At the ML-r²SCAN with HSE06's shift level, a-Si0.9Sr0.1O1.38N0.35 (remark: a learned potential made the glass; this method failed a lab check) shows an estimated Tauc optical gap of 5.71 eV.
According to ML-r²SCAN with HSE06's shift, a-Ge64As20Sb6Te10 (at.%) (remark: a learned potential made the glass; this method failed a lab check) has an estimated Tauc optical gap of 0.32 eV.